Machine-learning estimates, not calculations

Formula; Case; Functional; Remark; Acceptor ionization energy (0/-) [eV]
4H-SiC; Mg substitutional on Si adjacent to a N interstitial; ML-predicted HSE06 hybrid DFT; shallow levels aren't counted; 1.27